We used a machine-learned model to estimate what the named method would give for every value below; these are not calculations or measurements. Some random noise has been added.

If you need the work of separation after relaxation for gold(111) deposited over F at 8.3 atoms per nm² on tungsten trioxide (001) (remark: not checked against measurements), ML-predicted r2SCAN meta-GGA gives about 0.2 J m⁻².
Modelling the Mg_Ge substitutional defect at the plane of contact between beryllium (hcp) and germanium(111) (remark: an idealized interface) with ML-predicted r2SCAN meta-GGA, one finds that the interfacial segregation energy (energy at the preferred interface site, taking the semiconductor interior as zero) is -0.5 eV.
Next is a complex of one vacancy and two S and two Sb on adjoining lattice sites in silicon, where ML-predicted HSE06 hybrid DFT puts the total binding energy (fully separated minus clustered, neutral charge states throughout) at 8.67 eV.
Density functional theory with ML-predicted r2SCAN meta-GGA puts the interfacial dopant segregation energy for an interface between Pt3Si and germanium(111) containing a single Al interstitial (remark: an idealized interface) at about -3.47 eV.
For the H-Na pair (H_Ge–Na_Ge) in diamond-cubic germanium, the association energy for neutral defects (energy cost of separating the pair) at the ML-predicted HSE06 hybrid DFT level of theory is 2.2 eV.
For the work of separation after relaxation of nickel(111) bonded to zirconium nitride (110) with S at 13.5 atoms per nm² in between (remark: this method has passed no lab check, and failed one on pairs that react), ML-predicted r²SCAN+rVV10 yields 2.45 J m⁻².
If ML-predicted r2SCAN meta-GGA is used for the calcium (fcc)/silicon(001) interface with substitutional Zn (remark: an idealized interface), the resulting best-site segregation energy (interface minus semiconductor interior) is about -2.29 eV.
As for the dopant-decorated vacancy AsV in diamond cubic silicon with an interstitial Li atom attached (remark: all defects neutral), the interstitial-to-cluster binding energy with ML-predicted HSE06 hybrid DFT comes out at about 2.0 eV.
Next is Re at a site normally held by W immediately neighbouring the B adatom in tungsten diselenide monolayer, where ML-predicted HSE06 hybrid DFT puts the binding energy (separated minus paired, all defects neutral) at 1.8 eV.
Density functional theory with ML-predicted HSE06 hybrid DFT puts the interstitial detachment energy (cost of moving the added interstitial far from the cluster, all species neutral) for an interstitial Cr atom attached to a vacant site bordered by four B in substitutional positions in Si at about 2.5 eV.
